Estimates for ideal, clean interfaces

α-Pa(101) on top of hexagonal TaB$_{2}$(10$\bar{1}$1) by surrogate r²SCAN+rVV10 -> interfacial work of separation 3.94 J/m²
P4/mmm NbRu(110) on Fd-3m PrPt2(111) by surrogate r²SCAN+rVV10 -> interfacial work of separation 3.55 J/m²